# Machine-learning estimates (not first-principles results)

[ML-DD-RSH-CAM] CdS2 (Pa-3), F on S's site (remark: further charges may be stable): trap level E_t − E_v (+/0) = 0.38 eV
[ML-HSE06 + SOC] In0.0625Al0.0625Ga0.875P/Al0.875Ga0.125As, strained to InP (001) (remark: this method failed a lab check): hole barrier from In0.0625Al0.0625Ga0.875P into Al0.875Ga0.125As = 0.23 eV
[ML-r2SCAN] TaFe2 (R-3): plasma frequency ω_p = 2.83 eV
[ML-r2SCAN+rVV10 with HSE06 band edges] monoclinic Te2O5(001) on an orthorhombic Te2SO7(010) substrate: hole barrier from Te2O5 into Te2SO7 = 0.99 eV